Properties predicted by machine learning for known or invented materials (not calculations).

ML-r2SCAN+U run on FeMnSbO6 in #60, (0 0 1) surface plane, from the bulk band edges finished: ionization energy = 7.4 eV
ML-r2SCAN with HSE06 band edges run on TaPd2 on Si(110) (remark: this method failed a lab check) finished: electron injection barrier = 0.6 eV
ML-r2SCAN run on amorphous Ge32As15S28La25 (remark: a learned potential made the glass) finished: εs = 24
ML-r2SCAN run on ZnMn2As2 in #137, (2 1 0) surface plane, from the bulk band edges finished: ionization energy = 4.6 eV
ML-r2SCAN run on Nd2GeO5 in #11 finished: ΔHf = -3.1 eV/atom
ML-r2SCAN run on ZrLaSbO6 in #163, (0001) surface plane finished: ionization energy = 5.4 eV
ML-HSE06 run on FeScMgO4 in #160, v_O⁰ center, oxygen chemical potential at its upper limit finished: formation enthalpy = 4.6 eV
ML-r2SCAN+rVV10 run on amorphous Si58Al22La20 oxynitride with 50% N (remark: a learned potential made the glass) finished: modulus of elasticity = 135 GPa
ML-r2SCAN+U run on Pb2MnTaO6 in C2/m finished: hole mass = 1.7 m_0
ML-HSE06 run on FrGe2Cl5 in #140 finished: predicted bandgap = 3.9 eV
ML-r2SCAN+rVV10 run on melt-quenched amorphous Te-Ge-S (27 at.% Ge and 26 at.% S, balance Te) (remark: a learned potential made the glass) finished: energy of formation = -0.1 eV/atom
ML-r2SCAN with HSE06 band edges run on NbNi3 on AlGaN2(0001) (remark: this method failed a lab check) finished: electron injection barrier = 1.8 eV